| Formula | Space group | Functional | Result |
|---|---|---|---|
| Ca3Pd3Ta | Cmcm | ML-r2SCAN | lowest plasma frequency 1.74 eV |
| La2Pt3CuSb4 | P-4m2 | ML-r2SCAN | absorption of a small sphere in water (700 to 1350 nm) 6.58 μm²/μm³ |